Estimated by a model fitted to DFT

ML-predicted HSE06 hybrid DFT gives a Lu–Lu defect pair (Lu_Hf–Lu_Hf) in ferroelectric orthorhombic hafnium oxide an E_bind for neutral defects (> 0 is attractive) of 0.73 eV.